According to ML-r²SCAN+rVV10, a-Al0.65Ge0.35O1.28N0.26 (remark: a learned potential made the glass) has a mass density (ρ) of 3.79 g/cm³. According to ML-r²SCAN with HSE06 band edges, TiPt3 on 4H-SiC(000-1) (remark: this method failed a lab check) has a Schottky barrier Φn of 1.11 eV. At the ML-r²SCAN+rVV10 level, a-AlO0.47N0.68 (remark: a learned potential made the glass) shows a Young's modulus of 208 GPa. At the ML-r²SCAN+rVV10 level, the (10-14) surface plane of YSn3Se2 in P-3m1 shows a specific surface energy of 0.47 J/m2. According to ML-r²SCAN+rVV10, a-Ga2O3-MgO (molar ratio 72.4:27.6) (remark: a learned potential made the glass) has a Young's modulus of 116 GPa. According to ML-r²SCAN+rVV10, AuSe in Cmcm has an estimated Eg of 0.00 eV. At the ML-r²SCAN+rVV10 level, Ta2CTe2 in P-3m1 shows a mean linear CTE at 300 K of 8.9 ×10⁻⁶ K⁻¹. At the ML-DFT-r2SCAN level, Sc5Ga4 in C2/m shows a plasma frequency of 2.17 eV. According to ML-DFT-r2SCAN, Ag2Sr2Te3 in R-3m has a clamped-ion dielectric permittivity ε(∞) of 6.95. At the ML-DFT-r2SCAN level, Rb4Cs2Se2S in I-42m shows an estimated Eg of 2.14 eV. At the ML-DFT-r2SCAN level, a-SiO2-Al2O3-Sc2O3 (molar ratio 68.4:25:6.6) (remark: a learned potential made the glass) shows a formation energy per atom of -3.05 eV/atom. At the ML-r²SCAN+rVV10 with HSE06 band edges level, monoclinic LaNbO4(010) on trigonal BaZnO2(0001) shows a VBO (LaNbO4 relative to BaZnO2) of -1.14 eV. According to ML-r²SCAN+U, the (010) surface plane of Ni2ZrO4 in Pc has a specific surface energy of 1.55 J/m2. According to ML-r²SCAN+rVV10, KDy2Cl7 in P21/c has an electron effective mass of 3.2 mₑ. According to ML-HSE06 on a learned potential's paths, Va_{O} migration in Ti3ZnB3SbO14 in R3 (ion charge: 1, path: the easiest) has a migration energy of 1.11 eV. At the ML-r²SCAN+rVV10 with HSE06 band edges level, rhombohedral CaPtF6(12-32) covered by cubic LaPt2(110) (remark: this method failed a lab check) shows a Schottky barrier Φn of 0.99 eV. According to ML-DFT-r2SCAN, FeW2Al in Ama2 has an E_form of -0.01 eV/atom. At the ML-DFT-r2SCAN level, the (010) surface plane of AcMg2Cu in Cmcm shows a vacuum work function of 2.61 eV. According to ML-r²SCAN+U, VS2O7 in P-1 has a compression modulus of 37.3 GPa. At the ML-r²SCAN+rVV10 level, cubic PbS(100)/cubic SrSnO3(100), fit 3 (remark: this method failed a lab check) shows a work of separation W_sep of 1.31 J/m2. According to ML-DFT-r2SCAN, the (100) surface plane of Zr2CO in C2/c has a vacuum work function of 3.31 eV. At the ML-r²SCAN+rVV10 level, the HfSiS/Bi2Te3 monolayer junction shows an unrelaxed work of separation W_sep of 0.30 J/m2. At the ML-r²SCAN with HSE06 band edges level, Ni2In/GaN(0001) (remark: this method failed a lab check) shows a Schottky barrier Φn of 0.83 eV. At the ML-DFT-r2SCAN level, hafnium germanate (HfGeO4) in I41/amd (remark: without LO-TO splitting) shows an ω_max(Γ) of 897 1/cm. At the ML-DFT-r2SCAN level, HgCdGaS3 in Cm shows a clamped-ion dielectric permittivity ε(∞) of 6.71. At the ML-HSE06 with spin–orbit coupling level, an In0.875Al0.125As/GaSb heterostructure, pseudomorphic on InP(001) (remark: this method failed a lab check) shows a CBO (GaSb relative to In0.875Al0.125As) of 0.87 eV. According to ML-DFT-r2SCAN, Cu2Bi2(PO4)3Cl in Cm has an E_form of -1.82 eV/atom. According to ML-DD-RSH-CAM, Li on Zn's site in MgZnO2 in P3m1 (remark: further charges may be stable) has an acceptor ionization energy (0/1-) of 2.05 eV. According to ML-DFT-r2SCAN, a V3La electrode on HfO2 (remark: a learned potential made the glass) has an unrelaxed work of separation of 2.85 J/m2. At the ML-DFT-r2SCAN level, CuAlS4 in P-42c (T = 300 K) shows a κ_lat without phonon-isotope scattering of 4.9 W/(m·K). According to ML-DFT-r2SCAN, Y3La3CuAgGa in P-6 has a plasma frequency of 2.17 eV. At the ML-DFT-r2SCAN level, SrTi4Sn2PbO12 in Amm2 shows an E_form of -2.75 eV/atom.